Machine-learning estimates, not calculations

compound	theory	work per unit area to separate the interface into two free surfaces [J/m^2]
Pnma GeS(100) on Fm-3m Cs2PbCl6(111)	surrogate r2SCAN+rVV10	0.29
ErMg(111)/IrGe(101) interface	surrogate r2SCAN+rVV10	3.46
Pt(110)/Au(100) interface	surrogate r2SCAN+rVV10	2.98
ZnTiO3(10-14)/TiNiSn(110) interface	surrogate r2SCAN+rVV10	1.61